Q: What does ML-HSE06+SOC give for the junction between In₀.₈₇₅Al₀.₁₂₅As₀.₅₆₂₅P₀.₄₃₇₅ and Al₀.₆₂₅Ga₀.₃₇₅As₀.₅Sb₀.₅ on a (001) InP substrate (remark: this method failed a lab check)?
A: The VBO (In₀.₈₇₅Al₀.₁₂₅As₀.₅₆₂₅P₀.₄₃₇₅ − Al₀.₆₂₅Ga₀.₃₇₅As₀.₅Sb₀.₅) is -0.33 eV.

Task: estimate the ML-HSE06+SOC result for the junction between Al₀.₅₆₂₅Ga₀.₄₃₇₅As₀.₆₈₇₅P₀.₃₁₂₅ and AlₓGa₁₋ₓAs (x = 0.625) on a (001) Zn₀.₇₅Cd₀.₂₅Se substrate (remark: this method failed a lab check).
Answer: VBO (Al₀.₅₆₂₅Ga₀.₄₃₇₅As₀.₆₈₇₅P₀.₃₁₂₅ − Al₀.₆₂₅Ga₀.₃₇₅As) -0.04 eV